ML estimates for possibly hypothetical materials (not simulated directly)

Within ML-r²SCAN, Zn in Ta at 600 K is found to have a free energy of segregation to grain boundaries of -0.81 eV.
Within ML-r²SCAN, S dissolved in Cu at 400 K is found to have a free energy of segregation to grain boundaries of -1.04 eV.
Within ML-r²SCAN, P dissolved in Al at 400 K is found to have a free energy of segregation to grain boundaries of -0.63 eV.
Within ML-r²SCAN, S dissolved in W at 550 K is found to have a free energy of segregation to grain boundaries of -2.93 eV.